Estimates, from a fitted model

# ML-estimated refraction index; ML-estimated forbidden gap [eV]; ML-estimated enthalpy of formation from the elements [eV per atom]
Rb₂LiSiF₇ = 1.37 10.16 -3.37
EuTlF3 = 1.76 2.48 -3.17
Zr0.7Y0.3O1.893 = 2.12 5.01 -3.84
Sm0.8Eu0.2F3 (Pnma) = 1.52 4.84 -4.30
BaAlH₂O₂F₃ = 1.54 7.94 -2.97
SrCo₂O₄ = 2.29 1.36 -1.88
Y₂Te₃ = 3.38 1.15 -1.61
Pb3SSe5 = 3.73 0.64 -0.37
RbTiVO₅ = 2.04 2.46 -2.77
Ta₂SF₁₄ = 1.42 5.75 -2.80
KHCl₂ = 1.53 7.92 -1.53
Sr₅Te₃H₁₄Cl₄O₂₄ = 1.64 4.70 -1.60
KTa0.76Nb0.24O3 = 2.19 3.37 -2.90
CaYF₅ = 1.49 10.33 -4.35
Be₀.₅Zn₀.₅Se = 2.42 3.74 -0.90
As₂SeO₆ = 1.92 3.94 -1.16
Ca₃Co₂H₁₂O₁₂ = 1.71 3.26 -1.61
Hg2Ag3C2SeN3O5 (C2/c) = 2.13 2.67 -0.31
Li₀.₉₇K₀.₀₃F (Fm3̄m, no. 225) = 1.38 12.60 -3.21
Cs₂Ca₂Se₃O₁₂ = 1.59 4.93 -1.80
CrFeO₄ = 2.43 1.16 -1.72
ScAgSe2 = 3.22 1.35 -1.24
KAg(CO)₂ = 1.80 3.08 -0.82
BaY₀.₂₆Gd₀.₇₄Mn₂O₅ = 2.14 1.63 -2.81
MnH₄AsF₃ = 1.60 5.05 -1.34
LiAgSO₄ = 1.64 4.83 -1.58
CaV2Cr2O9 = 2.06 2.03 -2.58
NiBrF (P4/nmm) = 1.91 3.51 -1.42
Ba₀.₉₉Cu₀.₀₁ClF = 1.63 7.05 -3.63
VZnFeO₅ = 2.23 1.76 -2.03
Al2SiO4.09F1.96H0.04 = 1.60 9.12 -3.54
Ag₂PtF₆ = 1.75 2.92 -1.38